Compound & Space group & System & Method & Remark & Trap level E$_{t}$ − E$_{v}$ (0/-) [eV] \\
\hline
BaPr$_{2}$PdO$_{5}$ & P4/mbm & H$_\text{i}$ & ML-hybrid DFT (HSE06) & further charges may be stable; 4f levels left out & 3.03 \\
KSe4S5 & P-1 & K vacancy & ML-hybrid DFT (HSE06) & further charges may be stable & 0.26 \\
WO(P$_{2}$O$_{7}$) & C2/m & S$_\text{O}$ & ML-r2SCAN+rVV10 with HSE06 band edges & further charges may be stable & 3.54 \\
LiTiO2 & P-1 & Ga on Li's site & ML-r2SCAN with HSE06 band edges & further charges may be stable & 1.76 \\
ZnNiB$_{2}$O$_{5}$ & P$\bar{1}$ & O$_\text{i}$ & ML-r2SCAN with HSE06 band edges & further charges may be stable & 2.15 \\
YSbSe3O & P-1 & As on Se's site & ML-hybrid DFT (HSE06) & further charges may be stable & 0.84 \\
GaAs & P6$_{3}$mc & Sn$_\text{As}$ & ML-r2SCAN with HSE06 band edges & further charges may be stable & 0.12 \\
SrGeTeO$_{6}$ & P312 & Cl$_\text{Te}$ & ML-r2SCAN with HSE06 band edges & further charges may be stable & 2.70 \\
Ag$_{2}$CdSiTe$_{4}$ & Pc & Cd$_\text{Si}$ & ML-hybrid DFT (HSE06) & further charges may be stable & 0.23 \\
RbHfF5 & Cmce & W on Hf's site & ML-hybrid DFT (HSE06) & further charges may be stable & 7.12 \\
WMoTe2Se2 & P-6m2 & N on Te's site & ML-hybrid DFT (HSE06) & further charges may be stable & 0.56 \\
Al$_{4}$Ga$_{3}$CoAg$_{8}$O$_{16}$ & I$\bar{4}$ & V$_\text{O}$ & ML-DD-RSH-CAM & further charges may be stable & 2.71 \\
NaInP & P4/nmm & V$_\text{Na}$ & ML-r2SCAN with HSE06 band edges & further charges may be stable & 0.07 \\
MgInRhO$_{4}$ & P4$_{1}$22 & In$_\text{Rh}$ & ML-hybrid DFT (HSE06) & further charges may be stable & 2.87 \\
Ga$_{3}$Al$_{5}$O$_{12}$ & P$\bar{1}$ & V$_\text{O}$ & ML-r2SCAN with HSE06 band edges & further charges may be stable & 5.71 \\